Estimated by a model fitted to DFT

{"formula": "Fd-3m PrPt2(100) on Pm-3m LaMg(100)", "xc": "ML-predicted r2SCAN+rVV10", "work of separation [J/m²]": 3}
{"formula": "hexagonal Hf5Ge3(10-10)/cubic MgPd(110) interface", "xc": "ML-predicted r2SCAN+rVV10", "work of separation [J/m²]": 3.2}